Every entry in this file is a machine-learned estimate of what the listed functional would return, not a calculated or measured result. Some random noise has been added.

What does estimated HSE06 give for the complex binding energy (sum of the two neutral formation energies minus that of the neutral pair) of a pair of adjacent defects in SiGe comprising Ga occupying one Ge site and one Sc atom in an interstitial position? about 2.14 eV.
Estimated HSE06 puts the defect-pair binding energy for the Mn interstitial directly beside Be at a site normally held by Si in SiGe (remark: all defects neutral) at 1.9 eV.
The estimated HSE06 result for the pair dissociation energy (energy needed to split the neutral pair into isolated neutral defects) of SiGe, ordered as zinc blende (the real alloy is random) with one Mg atom in place of a host Si atom sitting right next to N occupying one Ge site is 2.5 eV.
According to estimated HSE06, the defect-pair binding energy for a complex of one H atom in an interstitial position and a single Bi atom replacing Ge at nearest-neighbour separation in Ge (remark: all defects neutral) equals 0.6 eV.
Next is a vacancy with one Be on neighbouring lattice sites in germanium with the H_i defect attached (remark: all defects neutral), where estimated HSE06 puts the interstitial-to-cluster binding energy at 2.1 eV.
Here the interstitial binding energy (relative to the existing neutral cluster and a distant neutral interstitial, positive if bound) for Ge (Fd-3m) containing a single Co interstitial attached to a complex of one vacancy and one Sn on adjoining lattice sites is given by estimated HSE06 as 3.2 eV.
We consider Al at an interstitial site in the first coordination shell of substitutional Ba in Ge, for which the estimated HSE06 pairing energy (isolated neutral defects minus neutral pair, positive if bound) is about 2.6 eV.
At the estimated HSE06 level, the overall cluster binding energy (all species neutral, positive when more stable than the fully separated parts) for a vacancy with three In and one C on neighbouring lattice sites in Si (Fd-3m) is 5.1 eV.
With exchange and correlation described by estimated HSE06, the interstitial trapping energy (energy before capture minus energy after, neutral charge states throughout) for an interstitial H atom bound to the Al2V cluster in Si (Fd-3m) is 2.2 eV.
For one Li atom in place of a host Ge atom paired with the Be_Ge substitutional defect at nearest-neighbour distance in SiGe, ordered as zinc blende (the real alloy is random), the pair binding strength (energy by which the neutral pair lies below its separate neutral constituents) at the estimated HSE06 level of theory is 0.6 eV.
Entry for a defect pair in SiGe, ordered as zinc blende (the real alloy is random) with the F_i defect next to Sr at a site normally held by Ge: estimated HSE06 neutral-pair binding energy = about 2.3 eV.
Our estimated HSE06 estimate of the interstitial trapping energy (energy before capture minus energy after, neutral charge states throughout) for the Cl_i defect held at a cluster of one S substituted next to a vacancy in silicon is about 3.78 eV.
Q: What is the estimated HSE06 pairing energy (isolated neutral defects minus neutral pair, positive if bound) for Ru substituting for Ge adjacent to the Ge monovacancy in SiGe (F-43m)? A: 1.74 eV.
We consider a vacancy with one Be on neighbouring lattice sites in silicon after capturing an extra S atom between lattice sites, for which the estimated HSE06 incremental binding energy (separate cluster and interstitial minus the combined complex, all neutral) is about 6.1 eV.
The interstitial binding energy (relative to the existing neutral cluster and a distant neutral interstitial, positive if bound) obtained with estimated HSE06 for the C_i defect bound to the dopant-decorated vacancy B2V in Si (Fd-3m) is 4.79 eV.
Estimated HSE06 predicts the pairing energy (isolated neutral defects minus neutral pair, positive if bound) for a defect pair in Si (Fd-3m) with a vacant lattice site next to the Mn_Si substitutional defect to be 2.2 eV.
